ML-r²SCAN+rVV10 predicts that a-Si₃₄.₈La₃O₃₇.₉N₂₄.₂ (remark: a learned potential made the glass) has an E of 127 GPa.
ML-r²SCAN+rVV10 predicts that a-Ta₂₁.₅P₄.₅Ba₂.₇Hf₁.₂O₇₀.₁ (remark: a learned potential made the glass) has an E of 77 GPa.
ML-r²SCAN+rVV10 gives a-Si₂₇.₃B₇.₃O₆₅.₅ (remark: a learned potential made the glass) an E of 53 GPa.
ML-r²SCAN+rVV10 predicts that a-Si₁₁.₈Ta₉.₇Nb₈.₈O₆₉.₇ (remark: a learned potential made the glass) has an E of 68 GPa.
ML-r²SCAN+rVV10 predicts that a-Sn₁₄.₁Zr₉.₂Al₈.₅In₃.₅O₆₄.₇ (remark: a learned potential made the glass) has an E of 135 GPa.
ML-r²SCAN+rVV10 gives a-Si₂₈.₅In₈.₅O₄₉.₈N₁₃.₂ (remark: a learned potential made the glass) an E of 99 GPa.
ML-r²SCAN+rVV10 predicts that amorphous La64Sr20Si16 oxide (remark: a learned potential made the glass) has an E of 71 GPa.
ML-r²SCAN+rVV10 gives a-Si₃₃.₂Al₈.₃O₁₇.₅N₄₀.₉ (remark: a learned potential made the glass) an E of 207 GPa.
ML-r²SCAN+rVV10 predicts that a-Al₁₆.₇In₁₁.₄Ti₉.₉O₆₂ (remark: a learned potential made the glass) has an E of 127 GPa.
ML-r²SCAN+rVV10 predicts that a-In₂₄.₁La₁₃Si₂.₄O₆₀.₅ (remark: a learned potential made the glass) has an E of 90 GPa.
ML-r²SCAN+rVV10 predicts that a-Y₂₉.₉Si₈.₄O₆₁.₇ (remark: a learned potential made the glass) has an E of 106 GPa.
ML-r²SCAN+rVV10 predicts that amorphous Al75Ta25 oxide (remark: a learned potential made the glass) has an E of 140 GPa.
ML-r²SCAN+rVV10 gives amorphous Si85Hf15 oxide (remark: a learned potential made the glass) an E of 69 GPa.
ML-r²SCAN+rVV10 gives amorphous Hf41Si41Y18 oxide (remark: a learned potential made the glass) an E of 103 GPa.
ML-r²SCAN+rVV10 predicts that amorphous Pd95Mg5 oxynitride with 6% N (remark: a learned potential made the glass) has an E of 76 GPa.
ML-r²SCAN+rVV10 gives amorphous Sb34Ge15Se33P18 (remark: a learned potential made the glass) an E of 28 GPa.
ML-r²SCAN+rVV10 gives amorphous Si66H34 at 2.133 g/cm³ (remark: a learned potential made the glass) an E of 81 GPa.
ML-r²SCAN+rVV10 predicts that a-Sn₂₃.₂Ge₆.₇Zn₅.₃O₆₄.₉ (remark: a learned potential made the glass) has an E of 113 GPa.
ML-r²SCAN+rVV10 gives a-Si₃₀.₅Ba₈.₆O₄₃.₂N₁₇.₆ (remark: a learned potential made the glass) an E of 81 GPa.
ML-r²SCAN+rVV10 predicts that a-Ge₃₁.₃Zr₂O₆₆.₇ (remark: a learned potential made the glass) has an E of 45 GPa.
ML-r²SCAN+rVV10 predicts that a-W₁₇.₄Nb₆.₉Si₂.₁O₇₃.₆ (remark: a learned potential made the glass) has an E of 41 GPa.
ML-r²SCAN+rVV10 predicts that a-Si₂₄.₄Sr₉.₂La₃.₃O₆₃ (remark: a learned potential made the glass) has an E of 65 GPa.
ML-r²SCAN+rVV10 predicts that a-Si₂₁.₅Mg₁₃.₄B₃.₅O₆₁.₆ (remark: a learned potential made the glass) has an E of 79 GPa.
ML-DFT-r2SCAN predicts that aluminum-molybdenum-gallium-boron amorphous alloy (42 at.% Al, 22 at.% Mo, 8 at.% Ga and 28 at.% B) (remark: a learned potential made the glass; the modulus is about 15% above a fully relaxed glass's) has an E of 165 GPa.